{"formula": "Ta in the Pd matrix (T = 900 K)", "xc": "ML-DFT-r2SCAN", "free energy of segregation to grain boundaries [eV]": -0.03}
{"formula": "Rh in the Co matrix (T = 500 K)", "xc": "ML-DFT-r2SCAN", "free energy of segregation to grain boundaries [eV]": -0.24}
{"formula": "O in the Au matrix (T = 400 K)", "xc": "ML-DFT-r2SCAN", "free energy of segregation to grain boundaries [eV]": -0.42}
{"formula": "Zn in hcp Co at 600 K", "xc": "ML-DFT-r2SCAN", "free energy of segregation to grain boundaries [eV]": -0.13}
{"formula": "Ga in the Ru matrix (T = 400 K)", "xc": "ML-DFT-r2SCAN", "free energy of segregation to grain boundaries [eV]": -0.53}
{"formula": "C in the Ni matrix (T = 550 K)", "xc": "ML-DFT-r2SCAN", "free energy of segregation to grain boundaries [eV]": -0.82}
{"formula": "Y in the Au matrix (T = 500 K)", "xc": "ML-DFT-r2SCAN", "free energy of segregation to grain boundaries [eV]": -0.46}
{"formula": "Bi in the Mo matrix (T = 600 K)", "xc": "ML-DFT-r2SCAN", "free energy of segregation to grain boundaries [eV]": -1.64}
{"formula": "Br in the Cu matrix (T = 900 K)", "xc": "ML-DFT-r2SCAN", "free energy of segregation to grain boundaries [eV]": -1.09}
{"formula": "Pt in the W matrix (T = 450 K)", "xc": "ML-DFT-r2SCAN", "free energy of segregation to grain boundaries [eV]": -1.76}
{"formula": "N in Cu at 900 K", "xc": "ML-DFT-r2SCAN", "free energy of segregation to grain boundaries [eV]": -0.56}
{"formula": "Ba in the Ta matrix (T = 450 K)", "xc": "ML-DFT-r2SCAN", "free energy of segregation to grain boundaries [eV]": -1.71}
{"formula": "Ta in Ti at 500 K", "xc": "ML-DFT-r2SCAN", "free energy of segregation to grain boundaries [eV]": -0.21}
{"formula": "Ba in the Cu matrix (T = 450 K)", "xc": "ML-DFT-r2SCAN", "free energy of segregation to grain boundaries [eV]": -2.33}
{"formula": "S in the Al matrix (T = 850 K)", "xc": "ML-DFT-r2SCAN", "free energy of segregation to grain boundaries [eV]": -1.02}
{"formula": "Cr in the Ag matrix (T = 800 K)", "xc": "ML-DFT-r2SCAN", "free energy of segregation to grain boundaries [eV]": -0.03}
{"formula": "Ti in the Mo matrix (T = 600 K)", "xc": "ML-DFT-r2SCAN", "free energy of segregation to grain boundaries [eV]": -0.10}
{"formula": "Fe in the Mo matrix (T = 500 K)", "xc": "ML-DFT-r2SCAN", "free energy of segregation to grain boundaries [eV]": -0.65}
{"formula": "S in the Al matrix (T = 450 K)", "xc": "ML-DFT-r2SCAN", "free energy of segregation to grain boundaries [eV]": -1.09}
{"formula": "C in Ru at 750 K", "xc": "ML-DFT-r2SCAN", "free energy of segregation to grain boundaries [eV]": -1.05}
{"formula": "Zr in Al at 400 K", "xc": "ML-DFT-r2SCAN", "free energy of segregation to grain boundaries [eV]": -0.47}
{"formula": "Rh in the Cu matrix (T = 500 K)", "xc": "ML-DFT-r2SCAN", "free energy of segregation to grain boundaries [eV]": -0.13}
{"formula": "Bi in the Ni matrix (T = 900 K)", "xc": "ML-DFT-r2SCAN", "free energy of segregation to grain boundaries [eV]": -1.13}
{"formula": "Ba in the Co matrix (T = 500 K)", "xc": "ML-DFT-r2SCAN", "free energy of segregation to grain boundaries [eV]": -2.22}